These calculated values have been blurred a little, so none is exact.

For HfNBr on MoTe2 (remark: this method failed a lab check: barrier for holes), approximate r2SCAN+rVV10 with HSE06 band edges gives the hole barrier from the lower sheet into the upper as 2.3 eV.
At the approximate r2SCAN+rVV10 with HSE06 band edges level, the hole barrier from the lower sheet into the upper for an AlOCl/PdS₂ van der Waals heterostructure (remark: this method failed a lab check: barrier for holes) is 2.7 eV.
[approximate r2SCAN+rVV10 with HSE06 band edges] The hole barrier from the lower sheet into the upper for a MgAl₂Se₄/WSi₂N₄ van der Waals heterostructure (remark: this method failed a lab check: barrier for holes) is about -0.85 eV.
For the hole barrier from the lower sheet into the upper of GaTe on SnS2 (remark: this method failed a lab check: barrier for holes), approximate r2SCAN+rVV10 with HSE06 band edges yields about -2.2 eV.
Density functional theory with approximate r2SCAN+rVV10 with HSE06 band edges puts the hole barrier from the lower sheet into the upper for a MoSeS/PtSTe van der Waals heterostructure (remark: this method failed a lab check: barrier for holes) at about 0.87 eV.
If approximate r2SCAN+rVV10 with HSE06 band edges is used for SnS on BiOBr (remark: this method failed a lab check: barrier for holes), the resulting hole barrier from the lower sheet into the upper is -2.92 eV.
When a BiTeI/W₀.₂₅Mo₀.₇₅S₂ van der Waals heterostructure (remark: this method failed a lab check: barrier for holes) is treated with approximate r2SCAN+rVV10 with HSE06 band edges, the hole barrier from the lower sheet into the upper is 0.6 eV.
